LuBa/a-HfSiO4, interfacial oxygen 2 nm⁻²
functional: ML-DFT-r2SCAN
remark: a learned potential made the glass
ideal work of separation with unrelaxed surfaces: 2.69 J m-2